Surrogate-model predictions

R-3m Pt2Te3(0001) on P21212 Pd7Se4(010) | estimated r2SCAN+rVV10 | work of separation 1.16 J/m²
OsP2(001) covered by LaYO3(110) | estimated r2SCAN+rVV10 | work of separation 1.6 J/m²
PbSb2O6(11-20) covered by Nb2Se(100) | estimated r2SCAN+rVV10 (remark: this method failed a lab check: work of separation) | work of separation 2.26 J/m²
K(110) on ZrSi(111) (FeB structure) | estimated r2SCAN+rVV10 (remark: this method has passed no lab check, and failed one on pairs that react) | work of separation 0.93 J/m²